Surrogate-model predictions

Q: What does ML-estimated hybrid DFT (HSE06) give for the F-Y pair (F_i–Y_Hf) in ferroelectric orthorhombic HfO2?
A: The association energy for Y_Hf^{×} + F_i^{•} → (Y_Hf–F_i)^{•} (positive means attraction) is 0.95 eV.